# Neural-network predictions for known or invented materials

CuAc3Se2 (Immm) was studied in ML-r2SCAN, where its room-temperature resistivity equals 56 micro-ohm cm.

Within ML-r2SCAN, a (010) slab of Al2Na2Si3O10 (Fdd2) (from the bulk band edges) is found to have a valence band maximum below the vacuum level of 7.72 eV.

Within ML-r2SCAN+rVV10, ZrRb2As2 (P4_2/mcm) (temperature: 300) is found to have an isotopically pure average lattice thermal conductivity at room temperature (r2SCAN, BTE) of 1.12 W/(m K).

non-crystalline Si-Ca-O-N (cation ratio Si:Ca = 54:46, N/(N+O) = 0.81) was studied in ML-r2SCAN with HSE06's shift (remark: a learned potential made the glass; this method failed a lab check), where its estimated optical band gap Eg from the Tauc plot equals 4.15 eV.

Within ML-r2SCAN, quasi-harmonic to first order, Bi18O21N4 (R32) is found to have a direction-averaged linear expansion coefficient αL(300 K) computed with the r2SCAN functional of 10.7 10⁻⁶/K.

BaSiN (P2) was studied in ML-r2SCAN, where its estimated bandgap equals 0.00 eV.

Cr5B3(112)/hexagonal ZnS(10-10) [4H polytype] was studied in ML-r2SCAN+rVV10 with HSE06 band edges (remark: this method failed a lab check), where its n-SBH equals 1.25 eV.

monolayer α-In2Se3 (tetrahedral In down) on NiSi2(111) was studied in ML-r2SCAN+rVV10, where its ideal work of separation (unrelaxed) equals 0.29 J m-2.